a-Si0.56Al0.44O1.14N0.42 / ML-r2SCAN+rVV10 (remark: a learned potential made the glass) / tensile modulus: 142 GPa
Sc2ZnGa3 [P63/mmc], (10-10) surface / ML-PBEsol / WF: 3.81 eV
Fm-3m PbS(110) on 6H SiC(10-10) / ML-r2SCAN+rVV10 (remark: this method failed a lab check) / work of separation (WoS): 2.16 J m-2
a-Si0.73Ge0.27O1.29N0.48 / ML-r2SCAN+rVV10 (remark: a learned potential made the glass) / tensile modulus: 97 GPa
cubic MgO(100)/hexagonal BaAgP(10-10) heterojunction / ML-r2SCAN+rVV10 with HSE06 band edges / VBM of MgO relative to BaAgP: -3.18 eV
Mg3Be3AsN3 [P2], at 300 K / ML-r²SCAN / κ_lat without phonon-isotope scattering: 10.3 W/mK
Ba4SrIn [P4/mmm], (001) surface / ML-RPBE / E_ads(H) from RPBE: -0.47 eV
orthorhombic BaInGa6 [Pmm2] / ML-r²SCAN / bulk modulus B_0: 50.7 GPa
cubic C4H3BrN2O [I-43m] / ML-r2SCAN+rVV10 / CBM effective mass: 5.4 m_e
trigonal Si2TeO7 [P-31c] / ML-r2SCAN+U (remark: without LO-TO splitting) / highest optical phonon frequency at Γ: 1134 cm^-1
rhombohedral LaScB4C2 [R-3m], (0001) slab / ML-PBEsol / WF: 2.50 eV
InAs/In0.25Ga0.75As0.625Sb0.375 heterostructure, strained to In0.375Ga0.625As (001) / ML-HSE06 + SOC (remark: this method failed a lab check) / VBM of InAs relative to In0.25Ga0.75As0.625Sb0.375: -0.26 eV
Ca0.5Pb0.5SnO3/La0.5Bi0.5GaO3 heterostructure, strained to Ba0.5Pb0.5TiO3 (001) / an ML model of a dielectric-dependent hybrid + SOC (remark: this method failed a lab check) / CBM of La0.5Bi0.5GaO3 relative to Ca0.5Pb0.5SnO3: 0.61 eV
BeTe(001) with a NbCrN overlayer / ML-r2SCAN with HSE06 band edges (remark: this method failed a lab check) / n-type barrier height: 1.94 eV
MgS in bilayer form / ML-r2SCAN+rVV10 (remark: this method failed a lab check) / reversible work of separation per unit interface area: 0.290 J m-2
a-Al0.6Ti0.4O1.7/InGaP2 gate stack / ML-r2SCAN with hybrid band edges (remark: a learned potential made the glass; this method failed a lab check) / CBM of Al0.6Ti0.4O1.7 relative to InGaP2: 1.28 eV
ScZr2P [Cmcm] / ML-r2SCAN+rVV10 / bulk modulus B_0: 107 GPa
trigonal Sr3HfGe2O9 [P-3m1] / ML-HSE06 / clamped-ion dielectric permittivity ε(∞): 3.89
monoclinic Pd6AuAl [C2/m], (31-2) slab / ML-r²SCAN / r²SCAN ΔE_ads(H): -0.63 eV
orthorhombic Mg6Ir2B [Pmm2], (001) slab / ML-r²SCAN / r²SCAN ΔE_ads(O): -1.88 eV
Cr5Rh6Ge [Immm], neutral Ge vacancy, Ge-rich / ML-r²SCAN / E_form: 3.05 eV
tetragonal palladium sulfide [P4_2/mbc], N_S, at the defect's most favorable μ limit / ML-r2SCAN with HSE06 band edges (remark: further charges may be stable) / ΔH_f (E_F = E_VBM + E_g/2): 3.62 eV
rhombohedral KMg4As3 [R-3m] / ML-r²SCAN / high-frequency dielectric constant ε_∞ (r2SCAN): 6.97
trigonal HfS2(0001)/tetragonal Ba4As2O(001) interface / ML-r2SCAN+rVV10 (remark: this method failed a lab check) / work of separation (WoS): 0.60 J m-2
trigonal Ca2SrBr6 [P-31m] / ML-r2SCAN+rVV10 / CBM effective mass: 0.59 m_e
Cu4GaGd7O16 [P2/m] / ML-r2SCAN+U / shear modulus G: 56 GPa
amorphous Sn62Si25W9Ga4 oxide / ML-r2SCAN+rVV10 (remark: a learned potential made the glass) / tensile modulus: 91 GPa
triclinic Hf12O23 [P1] / ML-HSE06 / clamped-ion dielectric permittivity ε(∞): 4.56
orthorhombic SrLaAgTe3 [Pnma] / ML-r²SCAN / shear modulus G: 16.7 GPa
tetragonal Na2FeGeS4 [I-42m] / ML-r²SCAN / m_h*: 9.4 m_e
monoclinic neodymium niobate [P2/c] / ML-PBEsol / clamped-ion dielectric permittivity ε(∞): 5.00
cubic AgBaHfTaO6 [F-43m], (110) slab / ML-r²SCAN / specific surface energy: 1.34 J m-2